Estimated by a model fitted to DFT

wurtzite GaN, Y atom occupying a Ga site beside Ti replacing a Ga atom by ML-predicted HSE06 -> binding energy (attraction positive) for Ti_Ga(0) + Y_Ga(0) → Ti_Ga–Y_Ga(0) 0.14 eV
HfZrO4 [Pc], complex of the Be_Hf substitutional defect and F at an interstitial site at nearest-neighbour separation, an ordered alloy by ML-estimated HSE06 -> pair binding energy for a Fermi level at the conduction band's bottom 0.23 eV
monoclinic ZrO2, Y at a site normally held by Zr directly beside one Ni atom in an interstitial position by ML-predicted HSE06 -> binding energy (positive if they attract) (Fermi level at the host's own trapped hole's level) 0.39 eV
zinc-blende ZnSe, Al occupying one Zn site in the first coordination shell of the Zn vacancy by ML-HSE06 -> fixed-charge binding energy (q = -1) 0.86 eV
A-La2O3, complex of C substituting for O and Ta at a site normally held by La at nearest-neighbour separation by estimated HSE06 -> binding energy (positive if they attract) (between neutral defects) 4.09 eV
β-Si3N4, Mg_Si substitutional defect next to one C atom in place of a host N atom by estimated HSE06 -> binding energy (attraction positive) for C_N(+1) + Mg_Si(-1) → C_N–Mg_Si(0) 1.28 eV
β-SiC, substitutional nitrogen on the silicon sublattice beside bismuth in place of one silicon atom by surrogate HSE06 -> binding energy (positive if they attract) (between neutral defects) 0.8 eV
β-Ga2O3, Cl on O's site next to W on Ga's site by ML-predicted HSE06 -> energy lowering upon pairing, Cl_O(+1) + W_Ga(+2) → Cl_O–W_Ga(+3) -1.04 eV